# Approximate values from a learned model (not first-principles results)

ML-r²SCAN+U run on SrCa3O7 (P-1) finished: m_h* = 3.5 m_0